Machine-learning estimates, not calculations

At the ML-HSE06 level, As on O's site next to Ca on Hf's site in polar orthorhombic HfO2 shows an energy released by the reaction As_O(+3) + Ca_Hf(-2) → As_O–Ca_Hf(+1) of 1.78 eV.
According to estimated HSE06, the C_Al substitutional defect immediately neighbouring an extra Cl atom between lattice sites in α-Al2O3 has a binding energy (positive if they attract) (C_Al(+2) + Cl_i(+1) → C_Al–Cl_i(+3)) of 0.87 eV.
According to estimated HSE06, Zr in interstitial configuration [+4] in wurtzite GaN has a rate-limiting migration barrier of 1.8 eV.
According to ML-predicted HSE06, oxygen replacing a germanium atom next to a missing silicon atom in zinc-blende SiGe (an ordered alloy) has a binding energy when E_F lies at the valence band's top of 1.98 eV.
According to ML-HSE06, P on the Si sublattice in the first coordination shell of Ge occupying one Si site in α-quartz SiO2 has a binding energy when E_F lies at mid-gap of 0.09 eV.
At the surrogate HSE06 level, a Li_i interstitial beside a Mo_Ga substitution in CuAu-I ordered InGaAs2 [P-4m2] (an ordered alloy) shows a binding energy (positive if they attract) (Mo_Ga(+1) + Li_i(+1) → Mo_Ga–Li_i(+2)) of -0.22 eV.
At the estimated HSE06 level, Ag in place of one Si atom next to a Na_i interstitial in diamond cubic Si [Fd-3m] shows a binding energy of the neutral pair of 1.14 eV.
At the surrogate HSE06 level, substitutional Nb on the Al site and C substituting for N side by side in wurtzite AlN [P63mc] shows a binding energy (positive if they attract) (between neutral defects) of 3.34 eV.
According to ML-HSE06, Se on the P sublattice in the first coordination shell of In occupying one Ga site in zinc-blende GaP has a binding energy (positive if they attract) (Fermi level at the conduction band's bottom) of 0.03 eV.
According to ML-predicted HSE06, the In_Mo-K_i complex in 2H-MoS2 [P63/mmc] has a reaction energy gain for In_Mo(-2) + K_i(+1) → In_Mo–K_i(-1) of 0.82 eV.
At the ML-HSE06 level, P at an O site next to interstitial H in tetragonal SrTiO3 [I4/mcm] shows a binding energy (positive if they attract) (P_O(-1) + H_i(+1) → P_O–H_i(0)) of 0.28 eV.
At the surrogate HSE06 level, an extra, interstitial O atom beside Mg at an In site in crystalline InGaZnO4, with Ga and Zn ordered in rows (remark: shallow levels aren't counted) shows a +1/0 thermodynamic level (from VBM) of 0.35 eV.
At the estimated HSE06 level, Ca at a Zr site next to Hf in place of one Zr atom in monoclinic ZrO2 (remark: shallow levels aren't counted) shows an energy of the 0/-2 transition above the valence band top of 1.26 eV.
According to estimated HSE06, a complex of an antimony atom occupying a germanium site and tellurium replacing an oxygen atom in rutile GeO2 [P42/mnm] (remark: shallow levels aren't counted) has a +5/+3 level below the conduction band minimum of 3.58 eV.
At the surrogate r2SCAN level, silicon migration by the vacancy mechanism in La2O3 [P-3m1] (hexagonal, on O's site, paired with a vacancy of O, charge -2) shows a rate-limiting migration barrier of 2.25 eV.
At the ML-predicted HSE06 level, the Ni_C-O_Si complex in 4H-SiC shows a pair binding energy (Ni_C(-2) + O_Si(0) → Ni_C–O_Si(-2)) of 3 eV.